compound, method, remark, result
bilayer AgCTeO3F3, ML-r²SCAN+rVV10, this method failed a lab check, interfacial work of separation 0.280 J m-2
"amorphous SiO2-B2O3-GeO2 (26.4 mol% GeO2 and 14.9 mol% B2O3, balance SiO2)", ML-r²SCAN+rVV10, a learned potential made the glass, density 2.49 g/cc